At the ML-r2SCAN level, MnNi14Al (space group P4/mmm) shows a plasma energy ħω_p of 5.04 eV.
According to ML-r2SCAN, the (010) surface of Cr2CoNi3 (space group P2/c) has an E_surf of 2.44 J/m².
At the ML-r2SCAN level, a neutral W vacancy in Ru2WAl (space group Fm-3m) (W-rich) shows a formation energy E_f of -0.08 eV.
According to ML-r2SCAN+rVV10 with HSE06 band edges, Ti on H's site in BaPtH3 (space group I4/mmm) (remark: further charges may be stable) has an acceptor ionization energy (0/-) of 1.48 eV.
According to ML-r2SCAN+rVV10 with HSE06 band edges, monolayer ZrNCl on Fe(110) (remark: this method failed a lab check) has an electron Schottky barrier of 0.07 eV.
At the ML-r2SCAN level, largely disordered CaLu on amorphous Al2O3 with 4.5 O/nm² between them (remark: a learned potential made the glass; this method failed a lab check) shows an effective work function of 3.14 eV.
According to ML-r2SCAN, CuZnAs (space group C2/m) has a plasma energy ħω_p of 2.18 eV.
At the ML-r2SCAN with HSE06's shift level, In2O3–WO3–SiO2–Ga2O3 glass (48.5 mol% In2O3, 24.2 mol% WO3, 24.2 mol% SiO2, 3 mol% Ga2O3) (remark: a learned potential made the glass; this method failed a lab check) shows an estimated optical band gap (Tauc) of 3.55 eV.